# Properties predicted by machine learning for possibly hypothetical materials

At the ML-DFT (r2SCAN) level, intermetallic CdCoCu [Imma, No. 74] shows an absolute value of the spin polarization at E<sub>F</sub> of 3.8 %.